Estimates from a network trained on simulations for real and hypothetical materials:

* amorphous 88SiO₂–12WO₃ (mol%): ML-r²SCAN (remark: a learned potential made the glass) formation energy -2.81 eV/atom
* Cr3Mn (space group P4/mmm), (111) surface: ML-GGA-PBEsol work function 4.39 eV
* LaScO₃/K₀.₅Na₀.₅SbO₃ on a (001) PbHfO₃ substrate: an ML model of a dielectric-dependent hybrid + spin-orbit coupling (remark: this method failed a lab check) electron barrier from the first layer into the second -4.04 eV
* V(110) on WO3(010) (monoclinic tungsten trioxide structure): ML-r2SCAN+rVV10 with HSE06 band edges electron barrier -0.13 eV
* β-(In₀.₁₂₅Ga₀.₈₇₅)₂O₃/β-AlGaO₃ on a (2̄01) β-Al₁.₅Ga₀.₅O₃ substrate: an ML model of a dielectric-dependent hybrid + spin-orbit coupling (remark: this method failed a lab check) electron barrier from the first layer into the second 1.08 eV
* Lu₃Ni₄ (101̄7) surface (space group No. 148): ML-r²SCAN work function 3.44 eV
* Pt₇Co (space group No. 225), Co–Pt antisite pair, charge: 0: ML-r²SCAN energy to exchange two nearby atoms 0.17 eV
* NaUAs2H5O9 (space group Cmmm): ML-r²SCAN estimated band gap 1.44 eV
* Ta₃Co₄MoO₁₆ (space group No. 2): ML-HSE06, on the structure from r2SCAN+U electronic permittivity 6.23
* Ba₄Pt₃Au (space group No. 62): ML-r²SCAN resistivity at 300 K 40.7 μΩ cm
* strontium fluoride (space group No. 225): ML-HSE electronic permittivity 2.11
* BaH₂SiMo₄O₁₄ (space group No. 2): ML-HSE electronic permittivity 3.93